Surrogate-model predictions

According to ML-predicted HSE06, the tin–indium complex (SnC–InC) in 4H-silicon carbide has a binding energy (positive if they attract) (In_C(+1) + Sn_C(+1) → In_C–Sn_C(+2)) of 0.64 eV. At the surrogate HSE06 level, Ti on Hf's site next to W on Zr's site in HfZrO4 in Pc (an ordered alloy) (remark: shallow levels aren't counted) shows a transition level above valence band (-4/-5) of 5.52 eV. According to ML-predicted HSE06, Al on Hf's site next to a vacancy of Hf in HfO2 in Pca21 has a binding energy (positive if they attract) (Al_Hf(-1) + v_Hf(-1) → Al_Hf–v_Hf(-2)) of 0.56 eV. According to estimated HSE06, La on Al's site next to interstitial C in alpha-Al2O3 in R-3c has a binding energy (positive if they attract) (La_Al(0) + C_i(-1) → La_Al–C_i(-1)) of 0.57 eV. At the ML-estimated HSE06 level, Pt on Si's site next to interstitial Co in diamond cubic Si in Fd-3m (remark: shallow levels aren't counted) shows a transition level above valence band (0/-1) of 0.86 eV. According to ML-estimated HSE06, the calcium–aluminum complex (CaSi–AlSi) in α-quartz silica (remark: shallow levels aren't counted) has a transition level below conduction band (-2/-3) of 3 eV. According to ML-HSE06, the sodium–iron complex (NaGa–FeGa) in gallium nitride (remark: shallow levels aren't counted) has a transition level above valence band (0/-1) of 0.63 eV. At the ML-HSE06 level, the sodium–iodine complex (Na_{i}–I_{N}) in h-boron nitride shows a binding energy (positive if they attract) (I_N(0) + Na_i(+1) → I_N–Na_i(+1)) of 1.57 eV. According to ML-estimated HSE06, the nitrogen–calcium complex (NO–CaMg) in magnesium oxide has a binding energy (positive if they attract) (Ca_Mg(0) + N_O(+3) → Ca_Mg–N_O(+3)) of 0.34 eV. At the ML-predicted HSE06 level, the chlorine–carbon complex (ClO–CIn) in c-indium oxide (remark: shallow levels aren't counted) shows a transition level above valence band (+3/+2) of 0.02 eV.